Values estimated by a neural network for possibly hypothetical materials (not first-principles results):

| compound | symmetry | theory | ε_elec from r2SCAN |
|---|---|---|---|
| triclinic Ga3Ni6Sb3H3C6N17 | P-1 | ML-r2SCAN | 5.68 |